Surrogate-model predictions

V$_3$Sn(100)/PbSe(100) interface; ML-r2SCAN+rVV10 (remark: this method failed a lab check: work of separation); work of separation 1.71 J/m²